Values estimated by a neural network for known or invented materials

Formula & Functional & Shortest distance across [Å] \\
\hline
P-3m1 CaCd2P2(0001) on Pm-3m SrTiO3(100) & ML-r2SCAN+rVV10 & 2.35 \\